1. Nb2SbS10 (P21212), (100) surface: ML-r2SCAN+rVV10 ionization energy 5.35 eV
2. HgCuSe2 (P21/c), (11-1) surface: ML-r2SCAN+rVV10 ionization energy 5.26 eV
3. ZrCO4 (I41/amd), (116) surface: ML-r2SCAN+rVV10 ionization energy 7.58 eV
4. V4Fe2O13 (10-2) surface (P2_1/c): ML-r²SCAN ionization energy 7.89 eV
5. SrPdO2 (Cmcm), (113) surface: ML-r2SCAN+rVV10 ionization energy 3.82 eV
6. ScPO3 (P21/c), (100) surface: ML-r²SCAN ionization energy 5.94 eV
7. Sr2Al6O11 (P42/mnm), (100) surface: ML-r²SCAN ionization energy 5.29 eV
8. Cd2SiS4 (I-42m), (101) surface: ML-r²SCAN ionization energy 6.65 eV
9. NaAlC2N4 (101) surface (I422): ML-r²SCAN ionization energy 5.55 eV
10. BiCdBO4 (010) surface (Pnma): ML-r²SCAN ionization energy 5.87 eV
11. ZnPtO2(OH)2 (C2/m), (100) surface: ML-r²SCAN ionization energy 4.80 eV
12. SnCdP2 (010) surface (Pna2_1): ML-r²SCAN ionization energy 5.43 eV
13. C6H5BrN2 (11-1) surface (P2_1/c): ML-r2SCAN+rVV10 ionization energy 5.76 eV
14. MnCaSiO5 (001) surface (C2/c): ML-r2SCAN+U ionization energy 6.34 eV
15. C4O2F12 (20-1) surface (P2_1/c): ML-r2SCAN+rVV10 ionization energy 9.43 eV
16. Ba2Ga2Se5 (Pbca), (100) surface: ML-r2SCAN+rVV10 ionization energy 4.80 eV